Estimated by a model fitted to DFT

ML-HSE06 gives Te_i in the +2 charge state in LiTaO3 (rhombohedral) a hopping barrier for long-range diffusion of 1.7 eV. ML-predicted HSE06 gives interstitial vanadium diffusion in 3C-SiC (space group F4̄3m, No. 216) (net charge 0) a migration barrier of 2.28 eV. ML-r2SCAN gives the +1 state of interstitially diffusing Al in ZrO2 (space group P42/nmc) (tetragonal) a migration barrier of 1.78 eV. ML-estimated HSE06 predicts that substitutional Ba on the La sublattice diffusing with a La vacancy [-4] in La2O3 (hexagonal) has a kinetic barrier to long-range diffusion of 1.91 eV. surrogate r2SCAN gives the -1 state of interstitial Sn in SiGe, ordered as zinc blende (the real alloy is random) a migration barrier of 1.04 eV. ML-r2SCAN predicts that Cr in interstitial configuration [+3] in Ge (diamond-cubic) has a long-range migration barrier of 0.9 eV. ML-predicted r2SCAN predicts that Nb migration by the vacancy mechanism in ZnTe (space group F-43m) (zinc-blende, on Zn's site, paired with a vacancy of Zn, charge +1) has a kinetic barrier to long-range diffusion of 1.57 eV. surrogate HSE06 predicts that diffusing As interstitials in the +5 charge state in orthorhombic YF3 has a migration enthalpy of 2.21 eV. estimated r2SCAN gives Mo_Ga + V_Ga complex [+2] in GaSb (zinc-blende) a migration barrier of 1.73 eV. estimated r2SCAN predicts that diffusing C interstitials [+4] in CdTe (zinc-blende) has a long-range migration barrier of 1.18 eV. ML-estimated r2SCAN predicts that the 0 state of interstitial Sn atoms in GaN (space group P63mc) (wurtzite) has a migration barrier of 1.35 eV. surrogate HSE06 predicts that interstitially diffusing Ru, q = +2 in Al2O3 (θ-phase) has an activation energy for migration of 1.44 eV. surrogate r2SCAN gives Sb_Si + V_Si complex with charge 0 in Si (diamond-cubic) a migration barrier of 1.28 eV. ML-predicted r2SCAN predicts that migration of interstitial Pd in HfO2 (space group P21/c) (monoclinic, charge +2) has a rate-limiting migration barrier of 3.7 eV. ML-r2SCAN predicts that Re_Al + V_Al complex carrying total charge -1 in zinc-blende AlAs has a kinetic barrier to long-range diffusion of 2.51 eV. ML-HSE06 predicts that the 0 state of the interstitial Ti atom in β-Si3N4 has a rate-limiting migration barrier of 0.63 eV. ML-predicted r2SCAN gives the Au_Ir–V_Ir complex in Ir (fcc) a migration enthalpy of 2.48 eV. estimated r2SCAN predicts that Li hopping via vacancies in TiSi2 (space group Fddd) (C54, on Si's site, paired with a vacancy of Si) has a kinetic barrier to long-range diffusion of 1.16 eV. ML-HSE06 gives the -1 state of vacancy-mediated As_P (V_P partner) in GaP (zinc-blende) a kinetic barrier to long-range diffusion of 2.8 eV. surrogate r2SCAN predicts that N migration by the interstitial mechanism in InP (space group F-43m) (zinc-blende, charge -3) has a migration barrier of 1.63 eV. surrogate r2SCAN predicts that interstitial Zn diffusion in ZrSiO4 (space group I41/amd) (zircon-type, charge +2) has a kinetic barrier to long-range diffusion of 0.1 eV. ML-r2SCAN gives the -1 state of Nb_Ga bound to a nearest-neighbour Ga vacancy in Ga2O3 (space group C2/m) (β-phase) a migration barrier of 2.64 eV. ML-estimated HSE06 predicts that the interstitial Ar atom in charge state 0 in AlN (space group P63mc) (wurtzite) has a migration barrier of 0.99 eV. estimated r2SCAN gives Si interstitial in charge state +4 in Cu2O (space group Pn-3m) (cuprite) a migration barrier of 1.04 eV. ML-estimated HSE06 predicts that the 0 state of Pd on interstitial sites in SnO2 (space group P42/mnm) (rutile) has a long-range migration barrier of 0.35 eV. surrogate r2SCAN gives vacancy-assisted Mn on Zn sites (with V_Zn) carrying total charge -2 in ZnSe (zinc-blende) an energy barrier for diffusion (excluding formation) of 1.36 eV. estimated r2SCAN gives migration of interstitial In in WSe2 (space group P63/mmc) (bulk 2H, charge +3) a kinetic barrier to long-range diffusion of 1.35 eV. ML-predicted r2SCAN predicts that Ca migration by the interstitial mechanism in MoS2 (space group P63/mmc) (bulk 2H, charge +2) has a long-range migration barrier of 1.35 eV. ML-r2SCAN gives diffusing W interstitials in the +2 charge state in zinc-blende ZnS a rate-limiting migration barrier of 1.24 eV. surrogate r2SCAN gives interstitial F diffusion in Si2N2O (space group Cmc21) (orthorhombic, charge +1) an activation energy for migration of 1.26 eV. ML-estimated r2SCAN gives vacancy-assisted Sc on Pt sites (with V_Pt) in Pt (space group Fm-3m) (fcc) a migration barrier of 1.49 eV. ML-estimated r2SCAN gives W on interstitial sites in charge state +3 in SnO (space group P4/nmm) (tetragonal) a rate-limiting migration barrier of 1.29 eV.